Values estimated by a neural network for possibly hypothetical materials (not first-principles results)

Within ML-r2SCAN, Nb15CuAg2Ru4 in P3 is found to have an abs. cross section per particle volume (small sphere in water, 700–1350 nm) of 3.0 μm²/μm³.
Within ML-r²SCAN+rVV10, a B2 TbMg (110)/trigonal BaZnO2 (10-10) stack is found to have a shortest film–substrate distance of 2.0 angstrom.
Within ML-r2SCAN, B8Cr2TiY in Pmc2_1 is found to have a spin polarization of the current of -2 %.
Ga10MnP7SrTe6 in Pmmm was studied in ML-r²SCAN+rVV10, where its minimum plasma frequency equals 0.3 eV.
Within ML-r2SCAN, BiIn3Mg2Zn6 in P4/mmm is found to have a universal anisotropy index (5G_V/GR + KV/KR − 6) of 2.5.
Within ML-r²SCAN+rVV10 shifted to the HSE06 gap, CePrRb2S4 in R-3m is found to have a RI at 589 nm (polarization ⊥ c) of 2.1.
Fm-3m CdO(100) on P63mc AlN(11-20) was studied in ML-r²SCAN+rVV10 with HSE06 band edges, where its conduction band offset Ec(CdO) − Ec(AlN) equals -5.0 eV.
B3Cl6F9MgRu in C2 (at T = 300 K) was studied in ML-r2SCAN, where its percentage of lattice thermal conductivity from wave-like tunnelling equals 23.
Within ML-r²SCAN+rVV10, FrNaSnBr6 in C2 is found to have a predicted direct gap Eg,dir with spin-orbit coupling included of 2.4 eV.
Within ML-r2SCAN, GaGe3HfSc in Amm2 is found to have a second-order elastic constant C66 of 103 GPa.
Within ML-r2SCAN, BiNb3O9 in P2_1/m is found to have a r2SCAN-calculated gap in the absence of spin-orbit effects of 2.8 eV.
NaAlTe2 in R-3m (at 300 K) was studied in ML-r²SCAN+rVV10, where its lattice thermal conductivity (kL) equals 2.0 W/m·K.
Within ML-r²SCAN+rVV10, CrS3Th in Pnma is found to have a maximum atomic magnetic moment μ_max of 3.3 Bohr magnetons.
Within ML-r2SCAN, the (100) surface of NbAsO4 in I41/amd is found to have a predicted surface electronic gap of 2.4 eV.
Ba6GeNi5 in Cmmm was studied in ML-r2SCAN, where its 633 nm reflectance equals 48 %.
Y2Nb3Si4 in P21/c was studied in ML-r2SCAN, where its abs. cross section per particle volume (small sphere in water, 700–1350 nm) equals 5.4 μm²/μm³.
Within ML-r2SCAN, CoFe2Nb3Ta3 in I4/mmm is found to have a magnetization M of 0.02 Bohr magnetons per atom.
Within ML-r²SCAN+rVV10, Rb2NaGdCl6 in I4/m is found to have a m* of holes parallel to the (001) plane of 5 m₀.
Within ML-r²SCAN+U, Ag4O12SiVW2 in C2/m is found to have a second-order elastic constant C66 of 42 GPa.
Ca3SOF4 in Fddd was studied in ML-r²SCAN+U, where its E-modulus equals 83 GPa.
Mo2Pd5Rh2 in C2/m was studied in ML-r2SCAN, where its predicted band gap including spin-orbit coupling equals 0.0 eV.
Within ML-r2SCAN, Pd8SbSn2 in C2/m is found to have a formation energy with SOC of -0.4 eV/atom.
Within ML-r²SCAN+U, HfMn2O9Sr3 in P6_3/mmc (at T = 300 K) is found to have a frequency below which phonons contribute 50% of κL of 87 cm-1.
B12Fe2Te8W3Y5 in P6/mmm was studied in ML-r2SCAN, where its volume per atom equals 18 Å³/atom.